Output of a DFT surrogate for possibly hypothetical materials:

We ran ML-r2SCAN on TaCoIrAl (space group F-43m) and found that its plasma frequency is 1.28 eV.
When Bi5 Ge3 Te24 Y8 (space group Fmmm, #69) is calculated with ML-r²SCAN+rVV10, the plasma frequency is 1.47 eV.
We ran ML-r2SCAN on Ag10 Au12 Ca1 Pt1 Sn3 (space group R3m, #160) and found that its plasma frequency is 4.90 eV.
When Cu1 Ge1 S4 Sn1 (space group Imma, #74) is calculated with ML-r2SCAN, the plasma frequency is 2.78 eV.
We ran ML-r2SCAN on Ge2 Rh3 Th2 (space group C2/m, #12) and found that its plasma frequency is 3.13 eV.
We ran ML-r²SCAN+rVV10 on Ir2 Ni1 Sb6 (space group P-31m, #162) and found that its plasma frequency is 3.13 eV.
We ran ML-r2SCAN on Cu6 Ga6 Ti2 Y3 Zr1 (space group Cmcm, #63) and found that its plasma energy in r2SCAN is 2.52 eV.
When Mo3Ir5 (space group Amm2) is calculated with ML-r2SCAN, the plasma energy in r2SCAN is 4.64 eV.
When Mg6 Sn1 Te1 (space group P4/mmm, #123) is calculated with ML-r2SCAN, the plasma frequency is 5.70 eV.
When Si2Ge8Sb (space group P21/m) is calculated with ML-r2SCAN, the plasma frequency is 1.99 eV.
We ran ML-r2SCAN on As2 Ge2 Mn1 O2 Sr2 (space group I4/mmm, #139) and found that its plasma frequency is 2.24 eV.
When Zr4W2GaB10 (space group P-6m2) is calculated with ML-r2SCAN, the plasma frequency is 3.49 eV.
When plutonium monoantimonide (PuSb) (space group P4/mmm, #123) is calculated with ML-r²SCAN+rVV10, the plasma frequency is 2.78 eV.
We ran ML-r2SCAN on Hf4 Ir1 Pd1 (space group P4/mmm, #123) and found that its plasma frequency is 4.21 eV.
We ran ML-r2SCAN on La1 Rh1 Sn3 (space group I4mm, #107) and found that its plasma frequency is 3.48 eV.
When ReN2H (space group Pmn21) is calculated with ML-r2SCAN, the plasma frequency is 2.07 eV.